According to ML-r²SCAN+rVV10 with HSE06 band edges, Mo<sub>2</sub>C(010) [Pbcn]/Ca<sub>3</sub>V<sub>2</sub>O<sub>8</sub>(100) [C2/m] (remark: this method failed a lab check) has a p-type SBH of 4.17 eV.

At the ML-r²SCAN+rVV10 with HSE06 band edges level, MgCu<sub>2</sub>(110) [Fd-3m]/NaN<sub>3</sub>(01-12) [R-3m] (remark: this method failed a lab check) shows a p-type SBH of 3.46 eV.

According to ML-r²SCAN+rVV10 with HSE06 band edges, LiZn(111) [Fd-3m]/InAs(110) [F-43m] (remark: this method failed a lab check) has a p-type SBH of 0.63 eV.

At the ML-r²SCAN+rVV10 with HSE06 band edges level, Ta<sub>5</sub>Si<sub>3</sub>(101) [I4/mcm]/ZnS(110) [F-43m] (remark: this method failed a lab check) shows a p-type SBH of 2.22 eV.

According to ML-r²SCAN+rVV10 with HSE06 band edges, PtSb(10-10) [P6<sub>3</sub>/mmc]/Li<sub>2</sub>S(110) [Fm-3m], fit 3 (remark: this method failed a lab check) has a p-type SBH of 2.10 eV.

According to ML-r²SCAN+rVV10 with HSE06 band edges, ZrN(100) [Fm-3m]/CaI<sub>2</sub>(0001) [P-3m1] (remark: this method failed a lab check) has a p-type SBH of 4.11 eV.

At the ML-r²SCAN+rVV10 with HSE06 band edges level, TiIr<sub>3</sub>(100) [Pm-3m]/AgYTe<sub>2</sub>(001) [P-42<sub>1</sub>m] (remark: this method failed a lab check) shows a p-type SBH of 0.82 eV.

At the ML-r²SCAN+rVV10 with HSE06 band edges level, P4/mmm TiAl(101) on P-3m1 SrZn2P2(0001) (remark: this method failed a lab check) shows a p-type SBH of 0.93 eV.

According to ML-r²SCAN+rVV10 with HSE06 band edges, TaB(001) [Cmcm]/RbTmO<sub>2</sub>(0001) [R-3m] (remark: this method failed a lab check; 4f levels left out) has a p-type SBH of 0.73 eV.

At the ML-r²SCAN+rVV10 with HSE06 band edges level, Ru<sub>2</sub>Si(010) [Pnma]/LaScO<sub>3</sub>(001) [Pnma], fit 2 (remark: this method failed a lab check) shows a p-type SBH of 3.57 eV.

At the ML-r²SCAN+rVV10 with HSE06 band edges level, SrSn(010) [Cmcm]/LaAlO<sub>3</sub>(11-20) [R-3c] (remark: this method failed a lab check) shows a p-type SBH of 4.75 eV.

According to ML-r²SCAN+rVV10 with HSE06 band edges, Co(10-11) [P6<sub>3</sub>/mmc]/MgO(100) [Fm-3m] (remark: this method failed a lab check) has a p-type SBH of 3.33 eV.

At the ML-r²SCAN+rVV10 with HSE06 band edges level, Cr<sub>3</sub>C<sub>2</sub>(001) [Pnma]/CdSe(100) [F-43m] (remark: this method failed a lab check) shows a p-type SBH of 1.18 eV.

According to ML-r²SCAN+rVV10 with HSE06 band edges, K(110) [Im-3m]/SrO(100) [Fm-3m] (remark: this method failed a lab check) has a p-type SBH of 3.49 eV.

At the ML-r²SCAN+rVV10 with HSE06 band edges level, Co<sub>2</sub>Si(101) [Pnma]/Th<sub>2</sub>N<sub>2</sub>Te(102) [I4/mmm] (remark: this method failed a lab check) shows a p-type SBH of 0.99 eV.

According to ML-r²SCAN+rVV10 with HSE06 band edges, MgAg(111) [Pm-3m]/Mg<sub>3</sub>P<sub>2</sub>(110) [Ia-3] (remark: this method failed a lab check) has a p-type SBH of 1.80 eV.